Machine-learning estimates for real and hypothetical materials:

* CaPtO3(010) covered by CoSi2(110): ML-r2SCAN+rVV10 with HSE06 band edges (remark: this method failed a lab check) hole barrier 1.62 eV
* GaP(100) covered by V3B2(201): ML-r2SCAN+rVV10 with HSE06 band edges (remark: this method failed a lab check) hole barrier 0.80 eV
* Fm-3m TiN(100) on Ia-3 La2O3(110): ML-r2SCAN+rVV10 with HSE06 band edges (remark: this method failed a lab check) hole barrier 3.89 eV
* SrGa2Te4(010) covered by SrPd2(100): ML-r2SCAN+rVV10 with HSE06 band edges (remark: this method failed a lab check) hole barrier 1.10 eV
* Sr3Sn2O7(100) covered by Ti(0001): ML-r2SCAN+rVV10 with HSE06 band edges (remark: this method failed a lab check) hole barrier 4.43 eV
* CaS(100) covered by Pt2Si(112): ML-r2SCAN+rVV10 with HSE06 band edges (remark: this method failed a lab check) hole barrier 2.03 eV
* I4/mmm TaNi2(110) on Fm-3m PbPo(100): ML-r2SCAN+rVV10 with HSE06 band edges (remark: this method failed a lab check) hole barrier 0.36 eV
* Fd-3m LaMg2(100) on Cmcm InI(010): ML-r2SCAN+rVV10 with HSE06 band edges (remark: this method failed a lab check) hole barrier 0.94 eV
* MgCl2(0001) covered by Pb(100): ML-r2SCAN+rVV10 with HSE06 band edges (remark: this method failed a lab check) hole barrier 5.37 eV
* Fm-3m Ir(110) on Fddd Ag2SeO4(001): ML-r2SCAN+rVV10 with HSE06 band edges (remark: this method failed a lab check) hole barrier 1.50 eV
* CaSe(100) covered by Ti6O(0001): ML-r2SCAN+rVV10 with HSE06 band edges (remark: this method failed a lab check) hole barrier 2.76 eV
* CuGaO2(01-12) covered by HoAs(100): ML-r2SCAN+rVV10 with HSE06 band edges (remark: this method failed a lab check; 4f levels left out) hole barrier 1.77 eV